## orthorhombic CaYSi2As4O16 (Pnnm)
ML-evGW0 results
estimated energy gap: 3.9 eV

## La10Se19 (P42/n), Sb on Se's site, in the growth that favours it most
ML-r2SCAN+rVV10 with HSE06 band edges results
remark: further charges may be stable
formation energy ΔEf with the Fermi level at the center of the bandgap: 0.8 eV

## tetragonal SrSnGeSbAs (P42), temperature: 300
ML-r2SCAN meta-GGA results
κL (avg., isotopically pure, 300 K, r2SCAN-BTE): 0.5 W/mK

## cubic ZnSe2 (zinc diselenide) (Pa-3), (100)-oriented surface, from the bulk band edges
ML-HSE06 hybrid DFT results
ionization energy: 5.3 eV

## Ge/In0.25Ga0.75As0.8125P0.1875 heterostructure, coherently strained to (001)-oriented Si
ML-HSE06 + spin-orbit coupling results
remark: this method failed a lab check
valence band discontinuity ΔEv (positive if higher in Ge): 0.6 eV

## MoIr on amorphous Al2O3
ML-r2SCAN meta-GGA results
remark: a learned potential made the glass
work of adhesion Wad for rigid separation: 2.2 J m-2

## ZrRuSi contact on 4H-SiC(0001)
ML-r2SCAN with HSE06 band edges results
remark: this method failed a lab check
Ec − EF at the interface: 1.2 eV

## triclinic BaNd2(SeO3)4 (P-1)
ML-HSE06, on the structure from r2SCANh results
ε∞ (HSE06): 3.2

## Hf(SO4)2 (Pnma)
ML-HSE06 hybrid DFT results
high-frequency dielectric constant ε∞: 2.9

## Ag2PdF6 (P42/mnm)
ML-r2SCAN meta-GGA results
high-frequency dielectric constant ε∞: 5.2

## monoclinic BTe6P7O31 (P21/m)
ML-r2SCAN+rVV10 results
bulk modulus K: 45 GPa

## La2CaO4 (P-3m1), (0001) surface
ML-r2SCAN meta-GGA results
surface energy σ: 0.6 J m-2

## a-Si-Al-Y-O-N (cation ratio Si:Al:Y = 38:36:26, N/(N+O) = 0.13)
ML-r2SCAN+rVV10 results
remark: a learned potential made the glass
dens.: 3.5 g/cm^3

## orthorhombic YFe6Al6 (Immm), aluminum–iron anti-site defect pair, charge: 0
ML-r2SCAN meta-GGA results
E_f (close antisite pair): 0.9 eV

## cubic NaBa15Co8Ta8O48 (F-43m)
ML-r2SCAN+U results
bulk modulus K: 160 GPa

## tetragonal CsK3RbCa2Sb3 (P4mm)
ML-r2SCAN+rVV10 results
electron band mass: 0.3 m₀